Compound & Space group & Theory & Hole mass [m_e] \\
\hline
Cd3 Co1 F6 & P2_1/c, No. 14 & ML-r²SCAN+U & 4.3 \\
C26 Ca36 N2 O6 Sb2 & P-1, No. 2 & ML-r²SCAN+rVV10 & 2.08 \\
Cd1 Ni6 O9 Ti1 & Fm-3m, No. 225 & ML-r2SCAN & 1.74 \\
Co1 Hg2 O7 Sr2 Y1 & Fmmm, No. 69 & ML-r²SCAN+U & 1.83 \\